BRbTe3Zn (#174)
functional: ML-r2SCAN+U and HSE06
largest squared electromechanical coupling coefficient for thickness vibration: 0.28 %

Au2GaHf4Pd (#166)
functional: ML-r2SCAN
ω_p,min: 3.48 eV

LiTl(NO3)2 (C2/c)
functional: ML-r2SCAN
estimated lowest direct bandgap including spin-orbit interaction: 3.62 eV

amorphous Si48P34Ti18 oxide
functional: ML-r2SCAN+rVV10
remark: a learned potential made the glass
average number of nearest neighbors per cation: 4.21

Y6Sn2Cu (Pnc2)
functional: ML-r2SCAN
density of states at the Fermi energy including spin-orbit interaction: 0.558 per eV per atom

AgNa2PaS4 (#10)
functional: ML-r2SCAN shifted to the HSE06 gap
estimated absorption edge offset above E_g: 0.313 eV

Hf6IrSb (#99)
functional: ML-r2SCAN
density of states at the Fermi energy including spin-orbit interaction: 0.82 per eV per atom

Ca3O4Zn (#156)
functional: ML-r2SCAN
estimated minimum direct energy gap: 2.81 eV

NdTh5 (P4/mmm)
functional: ML-r2SCAN
Debye temperature T_D: 176 K

NiRb6Se4 (#186)
functional: ML-r2SCAN+rVV10 shifted to the HSE06 gap
optical absorption edge at 10 μm⁻¹ (direct transitions only): 2.82 eV

FeTi5O12 (P1)
functional: ML-r2SCAN+U
ΔE to next VB (same spin): 0.141 eV

AgBiO2 (#11)
functional: ML-r2SCAN
electron effective mass including polaronic renormalisation: 0.65 m0